Calculated results with some random noise added

At the approximate HSE06 level, interstitial H beside a missing Al atom in zinc-blende AlAs (F-43m) (remark: v_Al–H_i can rearrange into a lower defect; v_Al(+1) can rearrange into a lower defect; v_Al can rearrange into a lower defect) shows a binding energy (Fermi level at the valence band's top) of 0.99 eV. At the approximate HSE06 level, the Ge_La-Hf_La pair in hexagonal La2O3 (remark: the host may rearrange around Ge_La–Hf_La(0); a level of Hf_La(0) may be missing) shows a charge-neutral pair binding energy of 2.51 eV. At the approximate HSE06 level, the Ti_Mg-V_O pair in MgO (Fm-3m) shows a complex binding energy, Ti_Mg(+2) + v_O(+1) → Ti_Mg–v_O(+3) of -0.94 eV. According to approximate HSE06, a nearest-neighbor pair of a Zr atom occupying a Hf site and Si on the Hf site in HfO2 (Pca21) has a ε(0/-1) above the valence band maximum of 4.7 eV. At the approximate HSE06 level, the Mg_Al-N_O pair in theta-Al2O3 shows a transition level above valence band (+2/+1) of 1.3 eV. According to approximate HSE06, the first-neighbour pair formed by N on the O sublattice and one Sc atom in place of a host Hf atom in HfZrO4 (Pc) (an ordered alloy) has a binding energy at E_F = mid-gap of 0.17 eV. According to approximate HSE06, a single Zr atom replacing Al and one Si atom in place of a host Al atom on neighbouring sites in wurtzite AlN (remark: the host may rearrange around Si_Al–Zr_Al(-2)) has a stabilization energy of the pair in Si_Al(-1) + Zr_Al(-1) → Si_Al–Zr_Al(-2) of 1.65 eV. According to approximate HSE06, the N_O-Y_Hf complex in hafnon (HfSiO4) has a binding energy associated with N_O(-1) + Y_Hf(-1) → N_O–Y_Hf(-2) of -0.87 eV. At the approximate HSE06 level, the Al_C-S_C pair in cubic diamond (C) shows a 0/-1 ionization level above the VBM of 3.98 eV. At the approximate HSE06 level, the 1NN complex of Al occupying one Si site with Al occupying one Si site in 4H-SiC shows a thermodynamic 0/-1 level above the valence band of -0.01 eV. According to approximate HSE06, Sb on the Ge sublattice in the first coordination shell of P on the Ge sublattice in germanium has a pair binding energy for a Fermi level at mid-gap of -0.6 eV. According to approximate HSE06, a complex of Sn at a site normally held by In and a single In vacancy at nearest-neighbour separation in zinc-blende InP (F-43m) (remark: Sn_In–v_In(0) can rearrange into a lower defect; Sn_In–v_In can rearrange into a lower defect) has a thermodynamic charge transition level (0/-1) from the valence band of 0.24 eV. At the approximate HSE06 level, a single H interstitial immediately neighbouring the Ti_Mo substitutional defect in molybdenite (MoS2) (P63/mmc) shows an equilibrium binding energy at the valence band's top of 0.75 eV. At the approximate HSE06 level, an extra Fe atom between lattice sites as a nearest neighbour of substitutional Ga on the Si site in diamond cubic Si (Fd-3m) shows a binding energy of the +1 complex of 0.78 eV. According to approximate HSE06, Ga on Sb's site next to a vacancy of Sb in GaSb-I (remark: Ga_Sb–v_Sb(0) may not be converged; Ga_Sb–v_Sb can rearrange into a lower defect; Ga_Sb(0) may not be converged; v_Sb can rearrange into a lower defect) has an equilibrium binding energy at the valence band's top of 0.97 eV. According to approximate HSE06, C on N's site next to interstitial H in hexagonal BN has a E_B (neutral) of 4.31 eV. At the approximate HSE06 level, In on Zn's site next to Li on Zn's site in B4 ZnO (remark: Li_Zn probably holds its hole too weakly here) shows a binding energy (positive if they attract) (In_Zn(+1) + Li_Zn(-1) → In_Zn–Li_Zn(0)) of 0.43 eV. At the approximate HSE06 level, the Be-on-Ga substitution as a nearest neighbour of a vacancy left by a missing Ga atom in alpha-GaN (remark: Be_Ga–v_Ga(0) can rearrange into a lower defect; Be_Ga–v_Ga can rearrange into a lower defect) shows a location of ε(0/-1) above the valence band edge of 0.88 eV. At the approximate r2SCAN level, Cr(i) in the +2 charge state in Si2N2O (orthorhombic, unpaired electrons: 4) shows a diffusion barrier (along [0 0 1]) of 0.63 eV. According to approximate HSE06, the Si_N substitutional defect in the first coordination shell of the P-on-Si substitution in β-Si3N4 (remark: P_Si–Si_N(0) can rearrange into a lower defect; P_Si–Si_N(-1) can rearrange into a lower defect; P_Si–Si_N can rearrange into a lower defect) has a 0/-1 ionization level above the VBM of 2.51 eV. At the approximate r2SCAN level, interstitial tungsten diffusion in GeO2 (P42/mnm) (rutile, charge +6) (remark: r2SCAN's barrier changed by -0.87 eV from the smaller supercell to the larger, so it may not be converged in the cell's size; In r2SCAN a form with the displaced host atom further from the guest, or the host further rearranged, lies up to 0.9 eV below the lowest compact form) shows a migration barrier (along [0 0 1]) of 2.34 eV. At the approximate HSE06 level, a complex of a carbon atom occupying a silicon site and an O_i interstitial in alpha-quartz SiO2 (P3221) shows a binding energy with pair and constituents neutral of 0.79 eV. At the approximate HSE06 level, Nb on W's site next to P on Se's site in 2H-WSe2 shows a binding energy of the complex formed via Nb_W(-1) + P_Se(0) → Nb_W–P_Se(-1) of -0.51 eV. According to approximate HSE06, the Ga_As-O_As pair in zinc-blende GaAs (remark: the host may rearrange around Ga_As–O_As(-3); at or just beyond a band edge in HSE06) has a transition level above valence band (-1/-3) of 0.92 eV. According to approximate HSE06, the Cl_O-Fe_Ga complex in monoclinic Ga2O3 has a binding energy in the neutral charge state of 1.23 eV. At the approximate HSE06 level, a vacancy on the O sublattice as a nearest neighbour of a vacancy on the Si sublattice in zircon (ZrSiO4) (remark: v_O–v_Si can rearrange into a lower defect; v_Si can rearrange into a lower defect) shows a binding energy for E_F pinned at mid-gap of 5.84 eV. At the approximate HSE06 level, substitutional Ge on the In site adjacent to a single C atom replacing O in bixbyite In2O3 (Ia-3) shows a binding energy of the neutral pair of 0.57 eV. According to approximate HSE06, the Al_Ti-F_O pair in rutile TiO2 (remark: sensitive to the host's soft mode) has a pair binding energy for a Fermi level at mid-gap of 0.52 eV. At the approximate HSE06 level, the N_O-V_La complex in rhombohedral LaAlO3 shows a ε(+2/+1) − E_V of 1.42 eV. At the approximate r2SCAN level, migration of interstitial P in ZnSe (F-43m) (zinc-blende, charge +1) shows a migration barrier (in all three dimensions) of 0.8 eV. At the approximate r2SCAN level, Ge in interstitial configuration in the +4 charge state in SrTiO3 (tetragonal) shows a migration barrier (in all three dimensions) of 0.63 eV. At the approximate HSE06 level, a H_i interstitial beside the O vacancy in baddeleyite (ZrO2) (remark: the atom fills the vacancy) shows a E_C − ε(+1/0) of 0.28 eV.